Rough figures, taken from calculations and perturbed at random

K_i–C_O in low quartz (silica) was studied in approximate HSE06, where its complex binding energy (C_O′ + K_i^• ⇌ (C_O-K_i)^×, energy released on pairing) equals 2.28 eV.
Within approximate HSE06, Si on As's site next to a vacancy of B in cubic BAs (space group F-43m) is found to have a complex binding energy (Fermi energy at the conduction band edge, energy released on pairing) of -1.01 eV.
F on N's site next to In on Ga's site in wurtzite GaN (space group P63mc) was studied in approximate HSE06, where its complex binding energy (F_N^× + In_Ga^× ⇌ (F_N-In_Ga)^×, energy released on pairing) equals 0.83 eV.
Within approximate r²SCAN, Zr migration by the interstitial mechanism in AlN (space group P63mc) (wurtzite, charge +4) (remark: In r2SCAN a form with the displaced host atom further from the guest, or the host further rearranged, lies up to 0.6 eV below the lowest compact form) is found to have an energy barrier for migration within the (0 0 1) plane of 2.02 eV.
C on O's site next to F on O's site in beta-Ga2O3 (space group C2/m) was studied in approximate HSE06 (remark: the host may rearrange around C_O–F_O(+3); the host may rearrange around C_O(+2)), where its complex binding energy (C_O^•• + F_O^• ⇌ (C_O-F_O)^•••, energy released on pairing) equals -0.33 eV.
Si_Hf–Si_Hf in HfSiO4 (hafnium silicate) (space group No. 141) was studied in approximate HSE06, where its complex binding energy (Si_Hf^• + Si_Hf^• ⇌ (Si_Hf-Si_Hf)^••, energy released on pairing) equals 1.84 eV.
Within approximate r²SCAN, interstitial Cr diffusion in cuprite cuprous oxide (q = +1, unpaired electrons: 5) (remark: The search reached its limit of time before it had tried every likely hop, so a lower path is likelier than usual; In HSE06, in the smaller cell, the end of a hop relaxed to below the form that HSE06's barrier counts from, so that barrier may be too low by about 0.2 eV) is found to have an energy barrier for three-dimensional migration of 0.53 eV.
C_O–Al_Zr in monoclinic zirconia was studied in approximate HSE06, where its complex binding energy (neutral defects, energy released on pairing) equals 3.42 eV.
Within approximate r²SCAN, interstitial C diffusion in rutile germanium dioxide (q = +4) is found to have a migration barrier height along [0 0 1] of 0.91 eV.
V_Te–V_Cd in CdTe (cadmium telluride) was studied in approximate HSE06, where its complex binding energy (neutral defects, energy released on pairing) equals 2.21 eV.
Migration of the Re_Cu–V_Cu pair in Cu (copper) was studied in approximate r²SCAN (remark: The lowest form has the vacancy as far from the guest as the definition allows, so they may repel, and be kept together only by the definition), where its energy barrier for three-dimensional migration equals 1.4 eV.
Within approximate HSE06, Zn_In–Zn_In in bixbyite indium oxide (space group No. 206) (remark: the host may rearrange around Zn_In–Zn_In(+2); the host may rearrange around Zn_In–Zn_In(+1)) is found to have a (1+/2+) thermodynamic transition level above the valence band edge of 0.36 eV.
Within approximate HSE06, N_O–Cl_O in sapphire (alumina) (remark: Cl_O–N_O(+4) may not be converged; the host may rearrange around Cl_O–N_O(+4)) is found to have a (2+/4+) thermodynamic transition level above the valence band edge of 0.38 eV.
Interstitial Ag diffusion in anatase titanium dioxide (q = +1) was studied in approximate r²SCAN, where its energy barrier for three-dimensional migration equals 0.82 eV.
Interstitial H in α-SnO (space group P4/nmm) was studied in approximate HSE06 (remark: at or just beyond a band edge in HSE06), where its (1−/1+) thermodynamic transition level above the valence band edge equals 0.74 eV.
Within approximate HSE06, Si_C–Sc_Si in 4H-silicon carbide is found to have a (0/1+) thermodynamic transition level above the valence band edge of 1.22 eV.
Within approximate HSE06, O_N–O_N in hexagonal boron nitride is found to have a complex binding energy (O_N^× + O_N^• ⇌ (O_N-O_N)^•, energy released on pairing) of 0.62 eV.
Within approximate HSE06, Si_Hf–Lu_Hf in baddeleyite-type hafnium oxide (remark: the host may rearrange around Lu_Hf–Si_Hf(+1)) is found to have a complex binding energy (Fermi level at the host's own trapped hole's level, energy released on pairing) of 0.66 eV.
F on O's site next to a vacancy of Zn in wurtzite ZnO (space group P63mc) was studied in approximate HSE06, where its complex binding energy (F_O^• + V_Zn^× ⇌ (F_O-V_Zn)^•, energy released on pairing) equals 0.69 eV.
Within approximate HSE06, H_i–As_Ge in Ge (germanium) is found to have a complex binding energy (Fermi energy at the valence band edge, energy released on pairing) of 0.11 eV.
Migration of the C_O–V_O pair in bixbyite scandium oxide (q = 0) was studied in approximate r²SCAN, where its energy barrier for three-dimensional migration equals 2.86 eV.
Within approximate r²SCAN, migration of the Si_Ru–V_Ru pair in Ru (ruthenium) is found to have an energy barrier for three-dimensional migration of 1.54 eV.
Migration of the Zn_Co–V_Co pair in fluorite-type cobalt disilicide was studied in approximate r²SCAN, where its energy barrier for three-dimensional migration equals 2.72 eV.
In migration by the interstitial mechanism in GaP (space group F-43m) (zinc-blende, charge +1) was studied in approximate HSE06, where its energy barrier for three-dimensional migration equals 1.27 eV.
Within approximate r²SCAN, interstitial Cu diffusion in orthorhombic yttrium fluoride (q = +2, unpaired electrons: 1) is found to have a migration barrier height along [0 1 0] of 1.99 eV.
Sn_C–O_C in cubic diamond (carbon) was studied in approximate HSE06, where its (2−/1−) thermodynamic transition level above the valence band edge equals 5.01 eV.
Within approximate HSE06, V_F–O_F in cubic calcium fluoride is found to have a complex binding energy (O_F′ + V_F^× ⇌ (O_F-V_F)′, energy released on pairing) of -0.21 eV.
H_i–F_O in ZrSiO4 (zirconium silicate) (space group No. 141) was studied in approximate HSE06, where its (1−/0) thermodynamic transition level above the valence band edge equals 6.04 eV.
Ru migration by the interstitial mechanism in AlAs (space group F-43m) (zinc-blende, charge +2) was studied in approximate HSE06 (remark: At the highest saddle the closed shell isn't the lowest electronic state; If the spin changes on the way, to 2 unpaired electrons, the barrier in r2SCAN in the smaller cell could be as low as 2.23 eV; If the spin changes on the way, to 4 unpaired electrons, the barrier in r2SCAN could be as low as 2.14 eV; If the spin changes on the way, to 4 unpaired electrons, the barrier in HSE06 could be as low as 2.14 eV), where its energy barrier for three-dimensional migration equals 2.19 eV.
Within approximate HSE06, V_Si–B_Ge in zinc-blende SiGe (space group No. 216) (ordered alloy) is found to have a (0/1+) thermodynamic transition level above the valence band edge of 0.41 eV.
Interstitial H diffusion in TiN (titanium nitride) was studied in approximate r²SCAN, where its energy barrier for three-dimensional migration equals 0.42 eV.
The point defect C_i in Si (silicon) was studied in approximate HSE06, where its (0/1+) thermodynamic transition level above the valence band edge equals 0.38 eV.